ML estimates for real and hypothetical materials:

With ML-r²SCAN, we obtain for V5Cr4Rh in P4/mmm a mean interband ε2 from 800 to 2500 nm of 37.6.